HfCr5P3 (P21/m) was studied in ML-r2SCAN, where its formation energy equals -0.60 eV/atom.

Within ML-r²SCAN+rVV10 with HSE06 band edges, Co(0001) in contact with BaO-terminated BaSnO3(001) (cubic perovskite structure) is found to have an electron barrier of -0.41 eV.

Within ML-r²SCAN+rVV10, a MgAl2C2(10-11)/NaCl(110) stack (remark: this method failed a lab check) is found to have a work of separation of 0.40 J/m².

Within ML-r2SCAN, TaNi2TeSe (Pnma) is found to have a phonon-limited resistivity at 300 K of 75 μΩ cm.

Within ML-r²SCAN with HSE06 band edges, the Bi self-interstitial (Bi_i) in CsMgBi (P2_13) (remark: further charges may be stable) is found to have a transition level above valence band (0/-1) of 0.66 eV.

Within ML-r²SCAN+rVV10, TiTa2Se4 (C2/m) is found to have a shear modulus of 57 GPa.

Within ML-r²SCAN+rVV10, a two-layer CuCl slab (remark: this method failed a lab check) is found to have a work of separation of 0.292 J/m².

Within ML-r²SCAN+rVV10, Co(0001) on Ta2Si(112) (CuAl2 structure) (remark: this method failed a lab check) is found to have a work of separation of 4.30 J/m².

The (10-11) surface of HfB2 (P6/mmm) was studied in ML-r2SCAN, where its adsorption energy of NH3 by r2SCAN equals -1.41 eV.

Mg7Al4N2O2 (I4/m) was studied in ML-r2SCAN, where its shear modulus equals 55 GPa.

bilayer CrPS4 was studied in ML-r²SCAN+rVV10 (remark: this method failed a lab check), where its work of separation equals 0.254 J/m².

Within ML-r²SCAN+rVV10, CdZnInOF5 (P2_1/c) is found to have a hole mass of 3.8 m_e.